Estimates, from a fitted model

ML-estimated bulk modulus [GPa]
Ta0.04W0.96B = 366
LiLa1.84Pr0.16Si2Ge4 = 71
GdFe5NiO10 = 181
Yb5Ge2.85Bi0.15 = 56
V5Te6 = 57
Mg2CoH6 = 71
Ir0.6432Rh0.0268Se2 = 98
Y4Co = 46.7